# Surrogate-model predictions for possibly hypothetical materials (not simulated directly)

We ran ML-r2SCAN+rVV10 on ThGe₂(111) [Fddd] with a hexagonal GaN(112̄0) overlayer (remark: this method failed a lab check) and found that its work of separation W_sep is 1.62 J m-2.